# Learned estimates of DFT results

ML-r²SCAN run on Ta3Nb2Al(110) surface in No. 65 finished: electron work function = 4.1 eV
ML-r²SCAN run on ScAlMo4(111) surface in No. 123 finished: electron work function = 4.1 eV
ML-r²SCAN+rVV10 with HSE06 band edges run on bcc Nb (110)/orthorhombic LaCrO3 (001) (remark: this method failed a lab check) finished: Schottky barrier Φn = 1.4 eV
ML-r²SCAN+D3 run on melt-quenched amorphous Se-As-Si (10 at.% As and 6 at.% Si, balance Se) (remark: a learned potential made the glass) finished: formation energy per atom = 0.0 eV/atom
ML-r²SCAN+rVV10 run on Rb2BeSiTe4 in No. 121 finished: conduction-band effective mass = 0.4 m0
ML-r²SCAN+rVV10 run on Co2GeTa4Se12 in C2/m finished: compression modulus = 39 GPa
ML-r²SCAN run on melt-quenched amorphous (Si0.78Ti0.22)O2 (remark: a learned potential made the glass) finished: formation energy per atom = -2.9 eV/atom
ML-r²SCAN+rVV10 run on bilayer of La5P2Te4 (remark: this method failed a lab check) finished: W_sep = 0.30 J m-2
ML-r²SCAN run on MgTaTi2Mn8 in No. 156 finished: formation energy per atom = 0.0 eV/atom
ML-r²SCAN run on NaTlS2 in No. 119, T = 300 K finished: lattice thermal conductivity κl in the absence of isotopic disorder = 1.3 W/m-K
an ML model of the study of a defect (r²SCAN, against HSE06's band edges) run on Cd2Sn2AsP3 in No. 5, hydrogen interstitial (H(i)) (remark: further charges may be stable) finished: defect formation energy (DFE) with EF at the center of the band gap, under defect-favoring growth conditions = 1.1 eV
ML-HSE06 run on polonium dioxide (PoO2) in No. 5, (100) facet, from the bulk band edges finished: IP = 6.5 eV
ML-r²SCAN run on PdAs2/CdTe (110) finished: interface energy E_int = 0.9 J m-2
ML-r²SCAN run on LaHf5Cu12P3O25 in No. 9 finished: modulus of elasticity in shear = 43 GPa
ML-r²SCAN+U, with HSE06's ε∞ run on Cu4SiGe7O20 in No. 43 finished: static dielectric constant = 8
ML-r²SCAN+rVV10 run on P-62m TaN(11-20) on I-42d AgGaTe2(101) (remark: this method failed a lab check) finished: ideal work of separation = 0.6 J m-2